Values estimated by a neural network for real and hypothetical materials (not calculations)

K3I2Br in #107
functional: ML-r2SCAN+rVV10
estimated bandgap energy: 4.44 eV

Zr5Zn3In2Pd25 in #12
functional: ML-r2SCAN
estimated bandgap energy: 0.00 eV

NdMgSn in #189
functional: ML-r2SCAN
remark: 4f levels left out
estimated bandgap energy: 0.00 eV

Ca6HfTa2Te8 in #187
functional: ML-r2SCAN
estimated bandgap energy: 0.00 eV